Approximate values from a learned model.

TaNb2VTc4 in #81 by ML-DFT-r2SCAN → heat of formation -0.37 eV atom⁻¹
(30-1) Co5Ge3 surface in #15 by ML-RPBE → RPBE-calculated sulfur adsorption energy ΔE_S* -1.52 eV
GeV6O15 in #162 by ML-r2SCAN+U → estimated electronic band gap 0.21 eV
Sr2As2S5 in #46 by ML-r2SCAN+rVV10 → electron effective mass 0.43 mₑ
V2Pd5Pt5 in C2/m, (001) surface by ML-r2SCAN+rVV10 → work function 5.00 eV
Pd4Cu3Si in I4/mmm by ML-DFT-r2SCAN → heat of formation -0.31 eV atom⁻¹
N0.11Se0.61S0.28 glass by ML-r2SCAN+rVV10 (remark: a learned potential made the glass) → volumetric mass density 3.52 g/cc
PdTe contact on CdZnTe2 (001) by ML-DFT-r2SCAN → energy per unit interface area 0.62 J m-2